Machine-learning estimates, not calculations

Calculations on an extra F atom between lattice sites immediately neighbouring Cd substituting for Ga in β-Ga2O3 with estimated HSE06 (remark: shallow levels aren't counted) yield an energy of the 0/-1 transition below the conduction band bottom of 2.93 eV.